formula & functional & remark & result \\
\hline
In$_x$Ga$_{1-x}$P (x = 0.5)/Al$_{0.5}$Ga$_{0.5}$As$_{0.9375}$P$_{0.0625}$ heterojunction on In$_{0.125}$Ga$_{0.875}$As(001) & ML-HSE06 with spin–orbit coupling & this method failed a lab check & VBM of In$_{0.5}$Ga$_{0.5}$P relative to Al$_{0.5}$Ga$_{0.5}$As$_{0.9375}$P$_{0.0625}$ -0.17 eV \\
GaAs0.4375P0.5625/In0.125Al0.125Ga0.75As0.875Sb0.125 on AlAs(001) & ML-HSE06 with spin–orbit coupling & this method failed a lab check & VBM of GaAs$_{0.4375}$P$_{0.5625}$ relative to In$_{0.125}$Al$_{0.125}$Ga$_{0.75}$As$_{0.875}$Sb$_{0.125}$ -0.33 eV \\